Approximate values from a learned model for materials that may not exist:

| crystal | space group | functional | permittivity at 633 nm (ε2) |
|---|---|---|---|
| VSb₂Pd₉ | I4/mmm | ML-DFT (r2SCAN) | 28.1 |
| Ta₆HfTe₅S₆ | P2₁/m | ML-DFT (r2SCAN) | 9.1 |
| Ni₃Fe₂La | P6/mmm | ML-DFT (r2SCAN) | 25.9 |
| Zn₃Ba₂As₄Ge | P4̄m2 | ML-DFT (r2SCAN) | 9.4 |
| Ni₄MgSb₂ | I4/mcm | ML-DFT (r2SCAN) | 13.3 |
| Zn₁₅Ag₂Al₂ | R3̄m | ML-DFT (r2SCAN) | 36.7 |
| Ga₃Zn₇Si₃ | Pmmn | ML-DFT (r2SCAN) | 42.4 |
| CoHf₆H₅N₃ | I4cm | ML-DFT (r2SCAN) | 14.1 |